Properties predicted by machine learning for possibly hypothetical materials

an ML model of a dielectric-dependent hybrid + SOC run on LaGa0.25Sc0.75O3/KTaO3 on SrTiO3(001) (remark: this method failed a lab check) finished: conduction band offset (KTaO₃ relative to LaGa₀.₂₅Sc₀.₇₅O₃) = -2.90 eV
an ML model of the study of adsorption in HSE06+D4 (starting from r2SCAN's structures) run on In₂Mo₂O₂Sc(0001) surface (P6₃/mmc, hexagonal) finished: H adsorption energy (HSE06+D4) = -0.20 eV